Surrogate-model predictions

α-quartz SiO2, 1NN complex of Ge substituting for Si with a single K atom replacing Si by ML-estimated HSE06 → binding energy associated with Ge_Si(0) + K_Si(-2) → Ge_Si–K_Si(-2) 0.26 eV
rutile GeO2, nearest-neighbor pair of tellurium at an oxygen site and scandium substituting for germanium by estimated HSE06 (remark: shallow levels aren't counted) → energy of the +3/+1 transition above the valence band top 1.01 eV
hexagonal La2O3 (P-3m1), C at an O site paired with a Sn_La substitution by ML-predicted HSE06 (remark: shallow levels aren't counted) → +5/+3 level relative to the VBM 2.61 eV
w-AlN, N vacancy immediately neighbouring Ag occupying one Al site by ML-estimated HSE06 → complex binding energy for total charge -2 1.8 eV
θ-Al2O3, diffusing P interstitials [+3] by surrogate r2SCAN → diffusion barrier 1.84 eV
polar orthorhombic HfO2, Pd on interstitial sites [+2] by estimated r2SCAN → activation energy for migration 2.24 eV
SiC, Ru interstitial in the +4 charge state, 4H by estimated r2SCAN → diffusion barrier 3.04 eV
beta-Ga2O3 (C2/m), Sn on Ga's site next to interstitial Co by surrogate HSE06 → charge-conserving binding energy for Sn_Ga(+1) + Co_i(+2) → Sn_Ga–Co_i(+3) -1 eV
2H-WSe2, In on W's site next to interstitial H by ML-predicted HSE06 → binding energy when E_F lies at the conduction band's bottom 0.72 eV
wurtzite GaN, Si on Ga's site next to interstitial Na by surrogate HSE06 → fixed-charge binding energy (q = +2) -0.49 eV
zinc-blende AlAs, Bi_i carrying total charge -1 by ML-predicted HSE06 → migration energy 1.1 eV
Ge-I, Fe interstitial directly beside the Cl interstitial by ML-HSE06 (remark: shallow levels aren't counted) → +1/0 level below the conduction band minimum 0.17 eV